{"compound": "ScTiPt2", "space_group": "Cmcm", "method": "ML-DFT (r2SCAN)", "spectral extent of optical hyperbolicity [eV]": 0.000}